To the reader: each result here is what a machine-learned model estimates the named functional would give, not a calculation or measurement. Some random noise has been added.

Going by ML-predicted HSE06, the pairwise binding energy for the first-neighbour pair formed by O occupying one Si site and a single Be atom replacing Si in silicon (remark: all defects neutral) should be about 1.8 eV.
Applied to a pair of adjacent defects in silicon comprising the Fe interstitial and Li at a site normally held by Si, ML-predicted HSE06 gives the pairing energy (isolated neutral defects minus neutral pair, positive if bound) as 2.38 eV.
Note that the ML-predicted HSE06 binding energy (energy released when two neutral defects form a neutral pair) for the Cd-on-Ge substitution and Co at a site normally held by Ge on neighbouring sites in SiGe is about 0.5 eV.
Property: complex binding energy (sum of the two neutral formation energies minus that of the neutral pair); system: Sr on a host lattice site next to an interstitial H atom in Ge (Fd-3m); ML-predicted HSE06 value: 1.9 eV.
If you need the complex binding energy (sum of the two neutral formation energies minus that of the neutral pair) for SiGe containing the F interstitial and Zr at an interstitial site as nearest neighbours, ML-predicted HSE06 gives 1.5 eV.
We report the ML-predicted HSE06 binding energy (drop in energy from two distant neutral defects to one neutral pair) for Co on the Si sublattice and C at a site normally held by Si on neighbouring sites in silicon as 0.1 eV.
Checked the ML-predicted HSE06 total complex binding energy (summed formation energies of the neutral constituents minus that of the neutral cluster) for a vacancy decorated with three Ga on adjacent substitutional sites in silicon and got 3.9 eV.
